Within ML-r²SCAN+rVV10, RbNaMg2P2 (space group P4mm) is found to have an energy separation between the two highest valence bands of 0.00 eV.
Within ML-r2SCAN meta-GGA, Ca2Ga2GeO7 (space group P21) is found to have an energy separation between the two highest valence bands of 0.00 eV.